Machine-learning estimates, not calculations

{"formula": "cubic YPt3 (110) on top of cubic Ta (100)", "xc": "ML-estimated r²SCAN+rVV10", "work of separation [J/m²]": 5.5}
{"formula": "rhombohedral NiCl2 (0001) on top of cubic K2O (111)", "xc": "ML-estimated r²SCAN+rVV10", "work of separation [J/m²]": 0.3}
{"formula": "P6/mmm NbAu2(11-20) on C2/m Sr2Ru3O10(10-1)", "xc": "ML-estimated r²SCAN+rVV10", "work of separation [J/m²]": 2.9}
{"formula": "P6/mmm ScB2(10-11) on P4/nmm AcOCl(001)", "xc": "ML-estimated r²SCAN+rVV10", "remark": "this method failed a lab check: work of separation", "work of separation [J/m²]": 0.5}
{"formula": "Pm-3m Ni3Si(111) on P6/mmm SrAg5(0001)", "xc": "ML-estimated r²SCAN+rVV10", "work of separation [J/m²]": 2.6}
{"formula": "orthorhombic Co2Si (100) on top of cubic V3Ge (110)", "xc": "ML-estimated r²SCAN+rVV10", "work of separation [J/m²]": 6.1}
{"formula": "Fm-3m VH2(111) on Cmcm Pd3Te2(110)", "xc": "ML-estimated r²SCAN+rVV10", "work of separation [J/m²]": 1.7}
{"formula": "Fm-3m Pd(111) on Pbca ZnAs(100)", "xc": "ML-estimated r²SCAN+rVV10", "remark": "this method failed a lab check: work of separation", "work of separation [J/m²]": 2.5}
{"formula": "P6/mmm LaCu2(10-11) on Pm-3m ScPt3(100)", "xc": "ML-estimated r²SCAN+rVV10", "work of separation [J/m²]": 3.6}
{"formula": "I4/mcm V5Si3(101) on P63/mmc Mg(10-10)", "xc": "ML-estimated r²SCAN+rVV10", "work of separation [J/m²]": 2.4}
{"formula": "rhombohedral KNdS2 (10-11) on top of GaSe (0001) (P63/mmc)", "xc": "ML-estimated r²SCAN+rVV10", "work of separation [J/m²]": 0.2}
{"formula": "R3m NiS(11-20) on Fm-3m YB12(100)", "xc": "ML-estimated r²SCAN+rVV10", "work of separation [J/m²]": 2.2}
{"formula": "Cmcm Pd3S(110) on Pnma GdScO3(001)", "xc": "ML-estimated r²SCAN+rVV10", "remark": "this method failed a lab check: work of separation", "work of separation [J/m²]": 1.7}
{"formula": "monoclinic HfS3 (001) on top of cubic BeTe (110)", "xc": "ML-estimated r²SCAN+rVV10", "work of separation [J/m²]": 0.2}
{"formula": "cubic RuAl (100) on top of cubic Rh (111)", "xc": "ML-estimated r²SCAN+rVV10", "work of separation [J/m²]": 4.9}
{"formula": "tetragonal Ti5Si4 (001) on top of tetragonal WB (001)", "xc": "ML-estimated r²SCAN+rVV10", "work of separation [J/m²]": 4}